Estimates for ideal, clean interfaces

Formula	Theory	Remark	Result
Pm-3m YbIn(110) on top of Fm-3m ThN(111)	ML-predicted r2SCAN+rVV10	-	work of interfacial separation 2.03 J/m²
Fd-3m NdPt2(110) on Pnma GdAlO3(100)	ML-predicted r2SCAN+rVV10	this method failed a lab check: work of separation	work of interfacial separation 1.99 J/m²
P4/mmm MnIr(110) on top of Fm-3m Li2Te(111)	ML-predicted r2SCAN+rVV10	this method failed a lab check: work of separation	work of interfacial separation 1.23 J/m²
I4mm BaSrTi2O6(100) [perovskite (110)] on top of Cmc2_1 Bi2SiO5(110)	ML-predicted r2SCAN+rVV10	-	work of interfacial separation 1.15 J/m²
P63/mmc Zr2InN(10-10) on I4/mmm Sr2TiO4(110)	ML-predicted r2SCAN+rVV10	this method failed a lab check: work of separation	work of interfacial separation 1.09 J/m²
Al(001)/Pd2Si(10−11) interface	ML-predicted r2SCAN+rVV10	this method has passed no lab check, and failed one on pairs that react	work of separation (WoS) 2.78 J/m²
R-3m PtCoO2(01-12) on top of Pm-3m LiTl(110)	ML-predicted r2SCAN+rVV10	-	work of interfacial separation 2.25 J/m²
Pt3Sn(111)/N-ended Ti3AlN(001) interface	ML-predicted r2SCAN+rVV10	this method has passed no lab check, and failed one on pairs that react	work of separation (WoS) 3.38 J/m²
Fddd RuGa2(001) on top of R-3m RbDyO2(10-11)	ML-predicted r2SCAN+rVV10	-	work of interfacial separation 0.58 J/m²
R-3m RbSmS2(11-20) on top of P6_3mc CdBr2(0001) [4H polytype]	ML-predicted r2SCAN+rVV10	-	work of interfacial separation 0.26 J/m²
F-43m BP(110) on top of Pn-3m SiC2N4(110)	ML-predicted r2SCAN+rVV10	-	work of interfacial separation 0.72 J/m²
P4/nmm ZrSiS(001) on top of R-3m Sb(01-15)	ML-predicted r2SCAN+rVV10	-	work of interfacial separation 0.3 J/m²
Fm-3m SnF3(100) on top of Cmc2_1 Ag2GeS3(010)	ML-predicted r2SCAN+rVV10	-	work of interfacial separation 0.44 J/m²
Pm-3m LaAlO3(100) on Cmcm Gd3NbO7(010)	ML-predicted r2SCAN+rVV10	-	work of interfacial separation 1.68 J/m²
Fm-3m Cu(111) on top of I4/mcm Fe2B(101)	ML-predicted r2SCAN+rVV10	-	work of interfacial separation 3.14 J/m²
P4/nmm InBi(001) on top of Fm-3m YB12(100)	ML-predicted r2SCAN+rVV10	-	work of interfacial separation 1.01 J/m²
Al3Sc(111) on KBr(110) (rock salt structure)	ML-predicted r2SCAN+rVV10	this method failed a lab check: a work of adhesion's change between two substrates	work of separation (WoS) 0.39 J/m²
P4_2/mnm Ti2N(111) on top of I4/mmm Pa(110)	ML-predicted r2SCAN+rVV10	-	work of interfacial separation 3.74 J/m²
Pm-3m TaIr3(100) on top of F-43m ZnSe(110)	ML-predicted r2SCAN+rVV10	this method failed a lab check: work of separation	work of interfacial separation 2.18 J/m²
Pm-3m Cu3Au(100) on top of P6_3/mmc Re(0001)	ML-predicted r2SCAN+rVV10	-	work of interfacial separation 4.09 J/m²
I4_1/a SrZnF4(101) on top of Fm-3m Rb2PbCl6(100)	ML-predicted r2SCAN+rVV10	-	work of interfacial separation 0.36 J/m²
Pnnm PtO2(010) on top of R-3m CsICl2(10-11)	ML-predicted r2SCAN+rVV10	-	work of interfacial separation 0.99 J/m²
Pm-3m BaMoO3(100) on top of Fm-3m Pt(110)	ML-predicted r2SCAN+rVV10	-	work of interfacial separation 2.6 J/m²
Fm-3m YPo(100) on top of I4/mmm Y2BiO2(101)	ML-predicted r2SCAN+rVV10	-	work of interfacial separation 0.67 J/m²